These calculated values have been blurred a little, so none is exact.

Approximate r2SCAN+rVV10 with HSE06 band edges Ec − EF at the interface for Pm-3n Mo3Ga(110) on Pm-3m BaSnO3(110) (remark: this method failed a lab check: a barrier's change between two metals on one substrate): -0.6 eV.
Approximate r2SCAN+rVV10 with HSE06 band edges predicts the Ec − EF at the interface for Re(0001)/single-layer arsenene (remark: this method failed a lab check: a barrier's change between two contacts, against spectra) to be about 0.8 eV.
The entry for Cmcm BaPd(010) on P213 FeSi(100) (remark: this method failed a lab check: a barrier's change between two metals on one substrate) records the approximate r2SCAN+rVV10 with HSE06 band edges Ec − EF at the interface as 1.10 eV.
Within approximate r2SCAN with HSE06 band edges, the Ec − EF at the interface for c-BN(001) with an OsB2 overlayer (remark: this method failed its lab check) comes to 2.07 eV.
For the Ec − EF at the interface of Si(100) with a Nb5Si3 overlayer, with segregated In (remark: this method failed its lab check), approximate r2SCAN with HSE06 band edges yields 0.56 eV.
The value we adopt for the approximate r2SCAN+rVV10 with HSE06 band edges Ec − EF at the interface of Cu(111) on Pb-ended PbTiO3(100) (tetragonal perovskite structure) is about 1.72 eV.
The approximate r2SCAN with HSE06 band edges data give the Ec − EF at the interface for TaC on ZnO(10-10) (remark: this method failed its lab check) as 0.0 eV.
At the approximate r2SCAN+rVV10 with HSE06 band edges level, the Ec − EF at the interface for Zr(10-10) on top of Cu2CdSiS4(110) (remark: this method failed a lab check: a barrier's change between two metals on one substrate) is about 0.94 eV.
With exchange and correlation described by approximate r2SCAN+rVV10 with HSE06 band edges, the Ec − EF at the interface for Na(111) on top of Bi2Te3(0001) (remark: this method failed a lab check: a barrier's change between two metals on one substrate) is about -1.11 eV.
Applied to InP(100) with a TiCr2 overlayer (remark: this method failed its lab check), approximate r2SCAN with HSE06 band edges gives the Ec − EF at the interface as about 0.3 eV.
Approximate r2SCAN+rVV10 with HSE06 band edges puts the Ec − EF at the interface for C2/m Pt3Si(110) on P63/mmc MoTe2(0001) (remark: this method failed a lab check: a barrier's change between two metals on one substrate) at about 0.04 eV.
The approximate r2SCAN with hybrid band edges result for the CBO (Ti0.9Ta0.1O2.05 relative to GaN) of Ti0.9Ta0.1O2.05/GaN (remark: a learned potential made the glass; this method failed a lab check: barrier for electrons) is 0.2 eV.
Result for AlSb(001) with an Er3Si5 overlayer (remark: this method failed a lab check: a barrier's change between two contacts on one III–V crystal; this method failed a lab check: a barrier's change between two nitrides or other such compounds on Si or Ge; 4f levels left out), approximate r2SCAN with HSE06 band edges level, Ec − EF at the interface: 1.0 eV.
The table lists the approximate r2SCAN+rVV10 with HSE06 band edges Ec − EF at the interface for Ru(10-11) on top of InGaN2(010) [wurtzite (10-10)] (remark: this method failed a lab check: a barrier's change between two metals on one substrate) as -0.29 eV.
